Estimates, from a fitted model

Columns: ML-estimated formation enthalpy per atom [eV/at.]; ML-estimated volume per atom [Å³]; ML-estimated melting temperature T_m [K]; ML-estimated linear expansion coefficient [ppm/°C]
Be2Ge, -0.09, 12.40, 1600, 9.8
Au2Lu4O9 [Pbcn], -2.71, 12.95, 2000, 8.2
MoOSe, -1.35, 15.85, 1600, 8.7
BiCu3As3 [Pnma], -0.06, 18.50, 770, 15.2
InCs4Se2Cl15, -1.33, 30.8, 700, 40.1
HfTe2I12, -0.40, 42.5, 620, 31.6
CoPb3ClO10, -0.87, 14.92, 930, 15.6
Ba7F12Br2, -4.00, 20.4, 1400, 24.4